Read every value below as a machine-learned estimate of what the stated method would give, not as a calculation or measurement. Some random noise has been added.

If estimated HSE06 is used for one Fe atom in an interstitial position directly beside the Ni_i defect in MoS2 (P63/mmc), the resulting binding energy (neutral pair relative to its separate neutral parts, positive if bound) is 1.0 eV.
Property: complex binding energy (sum of the two neutral formation energies minus that of the neutral pair); system: cubic BN with Se substituting for N sitting right next to Mn at an interstitial site; estimated HSE06 value: 0.4 eV.
The estimated r2SCAN number for the interfacial dopant segregation energy of the Ru_i defect at the interface between PdGa5 and Si(001) (remark: an idealized interface) is -1.4 eV.
Question: For Be occupying one Si site at the buried interface of Y-covered Si(111) (remark: an idealized interface), what is the best-site segregation energy in estimated r2SCAN? Answer: -1.5 eV.
Note on Sb at a site normally held by Si placed at the amorphous SiO1.22N0.52-on-Si(001) interface (remark: an idealized interface; a learned potential made the glass): bulk-to-interface segregation energy with estimated r2SCAN is about 0.0 eV.
The predicted dopant segregation energy (best interface site relative to the semiconductor interior, negative if the interface is preferred) for an interface between VSi2 and Ge(110) containing the Ti_i defect (remark: an idealized interface), using estimated r2SCAN, is about -3.27 eV.
